| formula | symmetry | case | method | IP [eV] |
|---|---|---|---|---|
| Ge₂NF | I4₁/amd, no. 141 | (0 0 1) slab, from the bulk band edges | ML-DFT-r2SCAN | 4.80 |
| PbGeO₄ | I4₁/a, no. 88 | (1 1 2) slab, from the bulk band edges | ML-DFT-HSE06 | 8.75 |
| Nb₃Rb₂F₉ | C2/m, no. 12 | (1 0 0) slab, from the bulk band edges | ML-DFT-r2SCAN | 3.59 |
| Ag2MnGeS4 | Pmn21 | (120) surface, from the bulk band edges | ML-DFT-HSE06 | 6.20 |
| NiRb₂TeO₆ | P-3m1, no. 164 | (10-10) slab, from the bulk band edges | ML-DFT-HSE06 | 5.49 |
| Ba₃Se₂S | P-3m1, no. 164 | (10-10) slab, from the bulk band edges | ML-DFT-HSE06 | 4.42 |
| GeAs2O4 | R-3m | (10-110) surface, from the bulk band edges | ML-DFT-HSE06 | 5.96 |
| Cs₂TeCl₆ | Fm-3m, no. 225 | (3 3 1) slab, from the bulk band edges | ML-r2SCAN+rVV10 | 6.46 |
| Nb₂Mg₃O₈ | C2/m, no. 12 | (1 1 1) slab, from the bulk band edges | ML-DFT-r2SCAN | 7.98 |
| CaGeB₂O₆ | R-3, no. 148 | (3-2-12) slab, from the bulk band edges | ML-DFT-r2SCAN | 7.87 |
| SnZrRa₂O₆ | Fm-3m, no. 225 | (3 2 1) slab, from the bulk band edges | ML-DFT-HSE06 | 6.12 |
| Mg3MnO4 | C2/m | (100) surface, from the bulk band edges | ML-r2SCAN+U | 3.87 |
| Sb₃O₄Cl | P2/c, no. 13 | (0 1 0) slab, from the bulk band edges | ML-DFT-r2SCAN | 6.57 |
| Sn₆Sr₅Ba₁₀P₁₈ | Pbam, no. 55 | (0 1 0) slab, from the bulk band edges | ML-r2SCAN+rVV10 | 2.39 |
| PaBa₃NaO₆ | R-3c, no. 167 | (0001) slab, from the bulk band edges | ML-DFT-r2SCAN | 3.05 |
| Zr₂CoO₅ | Cmcm, no. 63 | (1 1 0) slab, from the bulk band edges | ML-r2SCAN+U | 5.90 |
| UAl₄Se₁₂ | I4₁/a, no. 88 | (1 0 1) slab, from the bulk band edges | ML-r2SCAN+rVV10 | 5.95 |
| GaAlCrF₆ | P312, no. 149 | (0001) slab, from the bulk band edges | ML-r2SCAN+U | 5.25 |
| AgNaCsF₆ | C2, no. 5 | (0 0 1) slab, from the bulk band edges | ML-r2SCAN+rVV10 | 6.74 |
| GeO₂ | P3₂21, no. 154 | (0001) slab, from the bulk band edges | ML-DFT-HSE06 | 11.01 |
| MnGe₂Br₆ | C2/m, no. 12 | (1 0 1) slab, from the bulk band edges | ML-r2SCAN+U+rVV10 | 6.38 |
| C₈H₁₀CaN₂O₇ | C2/c, no. 15 | (1 0 0) slab, from the bulk band edges | ML-r2SCAN+rVV10 | 5.97 |
| YPbIO₆ | P-31c, no. 163 | (10-10) slab, from the bulk band edges | ML-DFT-r2SCAN | 5.71 |
| ordered Ba₀.₂₅Sr₀.₇₅TlF₄ | P1, no. 1 | (0 0 1) slab, from the bulk band edges | ML-r2SCAN+U | 6.72 |
| ordered Hf₀.₅Ti₀.₅O₂ | Cmmm, no. 65 | (1 3 0) slab, from the bulk band edges | ML-DFT-r2SCAN | 7.27 |
| Bi₄Sr₂Ba₆OF₂ | P3m1, no. 156 | (10-12) slab, from the bulk band edges | ML-r2SCAN+rVV10 | 2.90 |
| WMoSe4 | Cmm2 | (010) surface, from the bulk band edges | ML-DFT-HSE06 | 5.29 |
| Ni₂Ca₃O₄Br₂ | I4/mmm, no. 139 | (0 0 1) slab, from the bulk band edges | ML-DFT-HSE06 | 6.96 |
| AlLaO₃ | Pm-3m, no. 221 | (2 1 0) slab, from the bulk band edges | ML-DFT-r2SCAN | 5.58 |
| In₄GeS₇ | Pc, no. 7 | (1 0 0) slab, from the bulk band edges | ML-DFT-r2SCAN | 6.22 |
| Ni₂CaO₅ | P-1, no. 2 | (0001) slab, from the bulk band edges | ML-r2SCAN+U | 3.75 |
| PdRaO₂ | Cmcm, no. 63 | (0 1 2) slab, from the bulk band edges | ML-DFT-HSE06 | 4.47 |